# Estimates from a network trained on simulations for materials that may not exist (not simulated directly)

Task: estimate the ML-r²SCAN result for La3YCu2 (Pmc2_1).
Answer: imaginary part of the dielectric constant due to interband transitions at 0.75 eV 53

Q: What does ML-r²SCAN give for SrMn2Zn2Sb2 (R-3m)?
A: The hyperbolic bandwidth is 0.000 eV.

Task: estimate the ML-r²SCAN+rVV10 shifted to the HSE06 gap result for K4Sr12Au3Br3O14 (R-3m).
Answer: estimated excess of the optical onset over the energy gap 0.165 eV

Q: What does ML-PBEsol give for V2Ti2ReIn (P4/mmm)?
A: The maximum local moment m_max is 0.43 μ_B.

Q: What does ML-r²SCAN give for Cd2Ti3SnS6 (P-3m1)?
A: The volume per atom is 20.0 Å³ per atom.

Q: What does ML-r²SCAN+U give for the (0 0 1) surface of Ni3Al4(PO4)6 (P-1)?
A: The position of filled surface states above the valence band edge is 0.472 eV.

Q: What does ML-r²SCAN give for KSrPO4 (P2_1/m)?
A: The m*_DOS (electrons) is 0.50 m_e.

Task: estimate the ML-r²SCAN + spin-orbit coupling result for NaLi3Po2O6 (C2/m).
Answer: spin splitting of the conduction band 0.0 meV